EuGa3 (P63/mmc), Ga migration by the vacancy mechanism, path: the easiest
functional: ML-r2SCAN on a learned potential's paths
activation barrier for hopping: 0.44 eV

Bi₃FeNb₁₂O₃₆ (P1)
functional: ML-r2SCAN
effective mass of electrons: 8.4 m_e

RbHg₂GaS₄ (I4̄2m)
functional: ML-r2SCAN+rVV10
formation enthalpy: -0.68 eV atom⁻¹

LaCu9Sc4 (R3c), (10-17) surface
functional: ML-r2SCAN
surface formation energy: 1.41 J m⁻²

PdGe3 (Pm-3m), neutral Ge vacancy, Ge-rich
functional: ML-r2SCAN
formation energy E_f: -0.09 eV

cubic VN(100) on an orthorhombic BaSiO₃(001) substrate
functional: ML-r2SCAN+rVV10 with HSE06 band edges
remark: this method failed a lab check
n-type barrier height: 1.81 eV

La₂O₂(TeO₄) (C2/c)
functional: ML-r2SCANh
remark: without LO-TO splitting
ω_max(Γ): 784 1/cm

Zr₅UFe₅Sn₂Pb₃ (Pnma)
functional: ML-revTPSS
formation enthalpy: -0.26 eV atom⁻¹

InSiPS (P6₃mc)
functional: ML-r2SCAN+D4
estimated Eg: 0.98 eV

La8CuSn2Ir3Os2 (Ima2)
functional: ML-r2SCAN
bulk modulus: 76 GPa

IrB₆N₆ (P1̄), neutral N monovacancy (V_N), N-rich chemical potentials
functional: ML-r2SCAN
formation energy E_f: 5.65 eV

CuNiGe (Cmcm), (011) slab
functional: ML-r2SCAN
work function Φ: 4.70 eV

TiTa₇N₁₂ (Pm)
functional: ML-r2SCAN, quasi-harmonic to first order
direction-averaged linear expansion coefficient αL(300 K) computed with the r2SCAN functional: 6.0 ppm/°C

Cu₅Te₄Pd₅Rh₆ (Pm3̄m)
functional: ML-r2SCAN+rVV10
formation enthalpy: -0.13 eV atom⁻¹

Sc4Ni2PtAu (R-3m), (01-18) surface
functional: an ML model of the study of adsorption in HSE06+D4 (starting from r2SCAN+rVV10's structures)
O adsorption energy (HSE06+D4): -2.53 eV

Pa₂TiMnO₆ (I4/mmm)
functional: ML-r2SCAN+U
ħω_p: 1.65 eV